compound, space group, case, functional, remark, result
Ag3Al2AmGeO12Si2, "P1, No. 1", -, ML-r²SCAN, -, predicted Eg 0.59 eV
Br10Cl3I2N5Zn15, "Fmmm, No. 69", -, ML-r2SCAN+rVV10, -, hole eff. mass 1.27 m₀
melt-quenched amorphous Si0.72Al0.23La0.05O1.45N0.28, -, -, ML-r²SCAN, a learned potential made the glass, predicted Eg (with band tails) 3.65 eV
YMo3Se3, P63/m, -, ML-r2SCAN+rVV10, -, predicted Eg 0.00 eV
LuTaO4 (010) [P2/c]/PbS (110) [Fm-3m], -, -, ML-r2SCAN+rVV10 with HSE06 band edges, -, valence band step from PbS to LuTaO4 -3.73 eV
amorphous HfO2/Os3Co interface, -, -, ML-r²SCAN, a learned potential made the glass; this method failed a lab check, effective workfunction Φ_eff 4.42 eV
"InAs/CdS1−xTex (x = 0.25), pseudomorphic on InAs(110)", -, -, ML-HSE06 + SOC, this method failed a lab check, conduction band step from InAs to CdS0.75Te0.25 0.38 eV
CdCu2Se4Si, "Pmn2_1, No. 31", "Ir dopant on a Si site, optimal growth conditions for forming the defect", ML-r2SCAN with HSE06 band edges, further charges may be stable, formation energy with the Fermi level at midgap 2.37 eV